# Machine-learning estimates

Calculations on a substitutional N impurity at the Se site (N_Se) in PRuSe (P2_1/c) with ML-HSE06 (remark: further charges may be stable) yield an acceptor ionization energy (0/-) of 0.4 eV.
With ML-r2SCAN with HSE06 band edges, we obtain for a substitutional Pt impurity at the Al site (Pt_Al) in Al4Ba3Se9 (P-1) (remark: further charges may be stable) an acceptor ionization energy (0/-) of 1.3 eV.
With ML-r2SCAN with HSE06 band edges, we obtain for a substitutional N impurity at the O site (N_O) in MgO4Ta2 (Pbcn) (remark: further charges may be stable) an acceptor ionization energy (0/-) of 0.1 eV.
With ML-r2SCAN+rVV10 with HSE06 band edges, we obtain for antisite Eu on the Al sublattice (Eu_Al) in Al2EuSe4 (Cccm) (remark: further charges may be stable) an acceptor ionization energy (0/-) of 1.6 eV.
Calculations on a substitutional Ge impurity at the As site (Ge_As) in AsCsSe2 (Pbca) with ML-HSE06 (remark: further charges may be stable) yield an acceptor ionization energy (0/-) of 0.8 eV.
With ML-r2SCAN with HSE06 band edges, we obtain for a Pt vacancy (V_Pt) in Al6O17PtSn3 (P-4) (remark: further charges may be stable) an acceptor ionization energy (0/-) of 1.3 eV.
Calculations on a substitutional C impurity at the O site (C_O) in CaGe2MgO6 (C2/c) with ML-HSE06 (remark: further charges may be stable) yield an acceptor ionization energy (0/-) of 3.2 eV.
With ML-DD-RSH-CAM, we obtain for Mg on Al's site in Ag2Al2TeSe3 (C2) (remark: further charges may be stable) an acceptor ionization energy (0/-) of 0.2 eV.